Rough figures, taken from calculations and perturbed at random.

This section concerns sulfur replacing oxygen adjacent to a gallium interstitial in β-Ga2O3 (C2/m) (remark: S_O–Ga_i(+3) may not be converged), whose metastable charge-state transition level (+4/+3) under the CBM in approximate HSE is about 3.92 eV.
The approximate r²SCAN functional places the dopant–vacancy binding energy (positive for a bound pair) for migration of the Cr(W)–V(W) pair in cubic W (Im-3m, bcc) (remark: The final single points moved r2SCAN's barrier by +0.25 eV, so it depends on the k-points, or on which electronic state a run finds) at about -0.03 eV.
System: silicon replacing hafnium adjacent to silicon replacing hafnium in o-HfO2 (Pca21); functional: approximate r²SCAN; charge-state transition level (0/-2) referenced to the VBM: about 3.58 eV.
Property: charge-state transition level (0/-1) referenced to the VBM; system: boron replacing gallium adjacent to carbon replacing nitrogen in wurtzite GaN; approximate r²SCAN value: about 0.4 eV.
For a system consisting of Sn in place of Al or Ga at the interface of Al0.5Ga0.5As on GaAs(001) (1.56×10¹⁴ per cm²), the approximate r²SCAN segregation energy from bulk Al0.5Ga0.5As is about 0.07 eV.
With approximate r²SCAN+rVV10 with HSE06 band edges, the VBM of BiTeBr relative to GeI2 for a vertical GeI2/BiTeBr heterostructure of monolayers (remark: this method failed a lab check: barrier for holes) is -0.68 eV.
Estimated segregation energy at the most favorable site for Pt in Ir at 450 K (approximate r²SCAN): about -0.5 eV.
For the crystalline Ru3Ti–a-ZrO2 interface, with 7 interfacial O atoms per nm² (remark: a learned potential made the glass), the approximate r²SCAN rigid work of separation is 3.78 J/m².
For a system consisting of diffusion of interstitial chlorine in tetragonal TiO2 (P42/mnm, rutile, q = +1), the approximate r²SCAN migration barrier along [0 0 1] is 1.14 eV.
We consider migration of the Pd(Pt)–V(Pt) pair in cubic Pt (Fm-3m, fcc), for which the approximate r²SCAN dopant–vacancy binding energy (positive for a bound pair) is about -0.06 eV.
When a CuAu(101) coating on MoO3(100) (remark: this method failed a lab check: a work of adhesion's change between two substrates) is treated with approximate r²SCAN+rVV10, the W_sep is about 0.48 J/m².
The approximate HSE binding energy of the complex for neutral defects (positive means attraction) for scandium replacing hafnium adjacent to interstitial lithium in monoclinic HfO2 is 5.56 eV.
If approximate HSE is used for a substitutional tin atom adjacent to interstitial iron in diamond cubic Si (Fd-3m), the resulting charge-state transition level (+1/0) under the CBM is 0.07 eV.
The table lists the approximate HSE binding energy of the complex for neutral defects (positive means attraction) for scandium replacing hafnium adjacent to yttrium replacing hafnium in monoclinic HfO2 (P21/c) as 1.18 eV.
The VBM of Si0.21875Ge0.78125 relative to Si0.53125Ge0.46875 obtained with approximate HSE06 + SOC for Si0.21875Ge0.78125/Si0.53125Ge0.46875 on Si(001) is 0.10 eV.
With exchange and correlation described by approximate HSE, the binding energy of the complex for neutral defects (positive means attraction) for zirconium replacing indium adjacent to interstitial fluorine in bixbyite In2O3 (remark: F_i can rearrange into a lower defect) is about 2.10 eV.
With the approximate HSE functional, the binding energy of the complex for neutral defects (positive means attraction) for a substitutional aluminum atom adjacent to a substitutional silicon atom in diamond (C) works out to about -1.9 eV.
